Neural-network predictions for known or invented materials.

Calculations on a dilute Sb solute in Ta [P63/mmc] with ML-r²SCAN+rVV10 yield a heat of solution with respect to the pure elemental solute of -0.5 eV.
With ML-r²SCAN+rVV10, we obtain for a dilute Zr solute in Sn [R-3m] a heat of solution with respect to the pure elemental solute of 1.1 eV.